Estimates, from a fitted model

Columns: ML-estimated fundamental band gap [electron volts]; ML-estimated Debye temperature [K]; ML-estimated shear modulus [GPa]
SnAs$_6$Se$_{10}$: 1.38 193 15.2
K$_{0.1}$Na$_{0.9}$I: 5.59 159 8.3
Sc$_2$SnSe$_4$: 1.04 249 28.9
Na$_2$HgSnS$_4$: 2.37 177 8.9
BaZn$_2$BSb$_3$: 0.70 211 23.6
BaCu$_2$PbSe$_4$: 1.16 193 19.7
AlSbO (P2$_1$/c): 1.22 311 31.2
Tl$_{1.3}$Ag$_{0.7}$SnAs$_2$Se$_6$: 1.23 161 13.1